Output of a DFT surrogate for real and hypothetical materials (not calculations).

IrTa on amorphous HfO2 with 7 O/nm² between them / ML-r2SCAN (remark: a learned potential made the glass; this method failed a lab check) / gate electrode EWF 4.62 eV
Os3Mg on amorphous ZrO2 with 7 O/nm² between them / ML-r2SCAN (remark: a learned potential made the glass; this method failed a lab check) / gate electrode EWF 4.12 eV
W3Sr gate on SiO2 / ML-r2SCAN (remark: a learned potential made the glass; this method failed a lab check) / gate electrode EWF 2.97 eV
crystalline Zr3ScN4 gate on ZrO2 / ML-r2SCAN (remark: a learned potential made the glass; this method failed a lab check) / gate electrode EWF 3.44 eV
SbZr gate on HfO2, interfacial oxygen 7 nm⁻² / ML-r2SCAN (remark: a learned potential made the glass; this method failed a lab check) / gate electrode EWF 3.96 eV
BiY gate on ZrO2 / ML-r2SCAN (remark: a learned potential made the glass; this method failed a lab check) / gate electrode EWF 3.53 eV
crystalline Zr3Nb gate on Al2O3, interfacial oxygen 4.5 nm⁻² / ML-r2SCAN (remark: a learned potential made the glass; this method failed a lab check) / gate electrode EWF 3.65 eV
W3Lu gate on HfO2 / ML-r2SCAN (remark: a learned potential made the glass; this method failed a lab check) / gate electrode EWF 3.45 eV
Ni3Ir gate on Al2O3, interfacial oxygen 2 nm⁻² / ML-r2SCAN (remark: a learned potential made the glass; this method failed a lab check) / gate electrode EWF 4.98 eV
Ta3V on amorphous HfO2 / ML-r2SCAN (remark: a learned potential made the glass; this method failed a lab check) / gate electrode EWF 3.74 eV
crystalline Au3Ti gate on SiO2 / ML-r2SCAN (remark: a learned potential made the glass; this method failed a lab check) / gate electrode EWF 4.41 eV
crystalline Ti3TaC4 gate on Al2O3, interfacial oxygen 2 nm⁻² / ML-r2SCAN (remark: a learned potential made the glass; this method failed a lab check) / gate electrode EWF 5.25 eV